crystal	space group	functional	band gap E$_g$ including spin-orbit coupling (r2SCAN) [eV]
monoclinic Br6 Fr2 Sb1 Tl1	P2$_1$/c	ML-r²SCAN+SOC	1.16
rhombohedral Al2 B2 Ca1 O7	R$\bar{3}$c	ML-r²SCAN+SOC	5.46
Ca6N3Br2F	C2/c	ML-r²SCAN+SOC	2.66
cubic Ca1 K4 O12 U3	Im$\bar{3}$m	ML-r²SCAN+SOC	1.88
orthorhombic Ba1 Pa1 Rb1 S4	Imma	ML-r²SCAN+SOC	1.71
tetragonal Cl1 F1 N2 Zn4	I$\bar{4}$2m	ML-r²SCAN+SOC	1.63
orthorhombic Ba2 O4 Pd1	Pbam	ML-r²SCAN+SOC	0.65
monoclinic H6 Mg1 O6 Sr2	P2$_1$/c	ML-r²SCAN+SOC	5.25
rhombohedral O21 Si6 Sr7 Zr1	R$\bar{3}$	ML-r²SCAN+SOC	5.12
triclinic Cl1 Ga3 H5 N1 S1 Si3	P$\bar{1}$	ML-r²SCAN+SOC	2.08
triclinic C$_{14}$H$_{14}$IN$_3$O$_3$P	P$\bar{1}$	ML-r²SCAN+SOC	2.30
Cd2Cl3F	C2/m	ML-r²SCAN+SOC	4.02
triclinic K1 P1 S5 Zr1	P$\bar{1}$	ML-r²SCAN+SOC	2.12
trigonal Co3 O6 Rh1	P3$_1$21	ML-r²SCAN+SOC	0.47
orthorhombic Ir1 Rh1 Sb2 Ta1 Y1	I2$_1$2$_1$2$_1$	ML-r²SCAN+SOC	1.04
Cs2PdCl2F4	I4/mmm	ML-r²SCAN+SOC	1.72
cubic Be3 Sb2	Ia$\bar{3}$	ML-r²SCAN+SOC	0.32
tetragonal Ag3 Ir1 O4	P4$_1$22	ML-r²SCAN+SOC	0.26
cubic Ca2 Gd1 Nb1 O6	Fm$\bar{3}$m	ML-r²SCAN+SOC	3.26
Ba3InSb3	Pnma	ML-r²SCAN+SOC	0.37
triclinic Cs4 Hg1 S4 Se3 Zn2 Zr1	P$\bar{1}$	ML-r²SCAN+SOC	2.24
tetragonal Ba1 Hf1 P2	I$\bar{4}$2d	ML-r²SCAN+SOC	1.21
tetragonal Al4 Ge1 In4 Sn1 Te8	I$\bar{4}$m2	ML-r²SCAN+SOC	0.47
monoclinic Ca1 F6 Mg1 Ra1	Cm	ML-r²SCAN+SOC	7.21